# Predictions of a model fitted to DFT for real and hypothetical materials (not calculations)

ML-r2SCAN meta-GGA predicts that VAs2 (Fd-3m) has an interband ε2 (1.25 eV) of 21.1.

ML-r2SCAN meta-GGA predicts that tetragonal Y$_2$IrPtC (P4/mmm) has an interband ε2 (1.25 eV) of 15.4.

ML-r2SCAN meta-GGA predicts that tetragonal MgTiFe$_6$ (P4/mmm) has an interband ε2 (1.25 eV) of 36.0.

ML-r2SCAN meta-GGA gives tetragonal TaPtPd$_2$ (P4/mmm) an interband ε2 (1.25 eV) of 24.1.